Rough figures, taken from calculations and perturbed at random.

With approximate r²SCAN, the work of separation W_sep without relaxation for crystalline NbAlN2 deposited on a-ZrO2, with 4.5 O/nm² at the interface (remark: a learned potential made the glass) is 5.30 J/m2.
Approximate r²SCAN predicts the pair binding energy (Ta_Hf^4- + H_i^1- -> (Ta_Hf-H_i)^5-, isolated defects minus complex) for Ta on Hf's site next to interstitial H in HfZrO4 (Pc, an ordered alloy) (remark: some electrons of Ta_Hf–H_i(-5) may be the host's own; Ta_Hf–H_i(-5) may not be converged; some electrons of Ta_Hf(-4) may be the host's own) to be about 0.02 eV.
Turning to As for Si in plane 4 (site 1, with 4 Si as neighbours) at a contact of amorphous Ti0.50Si0.50 on Si, sample 14, the approximate r2SCAN (VASP, unrelaxed, k points: 2) ΔE_seg (bulk reference) amounts to -0.10 eV.
Based on approximate r²SCAN, the site energy inside Si0.75Ge0.25 with respect to that inside Si for tellurium substituted for germanium or silicon at the interface of Si0.75Ge0.25 grown on Si(110) (areal density 1.19 × 10¹⁴ cm⁻²) (remark: the alloy is an ordered stand-in) is estimated at -0.16 eV.
With the approximate r2SCAN with HSE06 band edges functional, the electron Schottky barrier for MgIr2 on α-Ga2O3(0001) (remark: this method failed its lab check) works out to about 0.4 eV.
With exchange and correlation described by approximate r²SCAN, the transition level ε(3+/2+) measured from the VBM for the B_N-Mg_B complex in hexagonal boron nitride (remark: B_N–Mg_B(+3) may not be converged) is 0.79 eV.
For a BN/CaI2 heterobilayer, the E_c(BN) - E_c(CaI2) at the approximate r2SCAN+rVV10 with HSE06 band edges level of theory is 0.91 eV.
